Task: estimate the ML-r²SCAN, quasi-harmonic to first order result for tetragonal Cr4GeNb9 (space group I4/mcm).
Answer: α_V/3 at 300 K (r2SCAN) 7.0 10⁻⁶/K

Task: estimate the ML-DFT-r2SCAN result for rhombohedral Se12WY6 (space group R-3).
Answer: average linear thermal expansion coefficient at 300 K 12.2 10⁻⁶/K

Q: What does ML-r²SCAN+rVV10 give for Ba4SnP (space group P4/mmm)?
A: The average linear thermal expansion coefficient at 300 K is 14.7 10⁻⁶/K.

Task: estimate the ML-DFT-r2SCAN result for cubic CeO2 (space group Fm-3m).
Answer: average linear thermal expansion coefficient at 300 K 10.1 10⁻⁶/K

Q: What does ML-r²SCAN+rVV10, quasi-harmonic to first order give for monoclinic CuInSeZr (space group Cc)?
A: The α_V/3 at 300 K (r2SCAN) is 12.6 10⁻⁶/K.

Q: What does ML-r²SCAN, quasi-harmonic to first order give for monoclinic HfLaO6Sb (space group C2)?
A: The α_V/3 at 300 K (r2SCAN) is 4.7 10⁻⁶/K.

Task: estimate the ML-DFT-r2SCAN result for Pt2Si (space group I4/mmm).
Answer: average linear thermal expansion coefficient at 300 K 8.3 10⁻⁶/K

Task: estimate the ML-DFT-r2SCAN result for monoclinic C2H5N3O4S2 (space group Cc).
Answer: average linear thermal expansion coefficient at 300 K 22.3 10⁻⁶/K

Q: What does ML-DFT-r2SCAN give for cubic ordered AlAs0.25Sb0.75 (space group P-43m)?
A: The average linear thermal expansion coefficient at 300 K is 4.8 10⁻⁶/K.

Q: What does ML-r²SCAN, quasi-harmonic to first order give for GaAsO4 (space group C2/m)?
A: The α_V/3 at 300 K (r2SCAN) is 6.0 10⁻⁶/K.

Q: What does ML-DFT-r2SCAN give for MgIn2Se4 (space group P4122)?
A: The average linear thermal expansion coefficient at 300 K is 8.6 10⁻⁶/K.

Q: What does ML-r²SCAN, quasi-harmonic to first order give for trigonal B6CN2Ti12 (space group P3)?
A: The α_V/3 at 300 K (r2SCAN) is 6.3 10⁻⁶/K.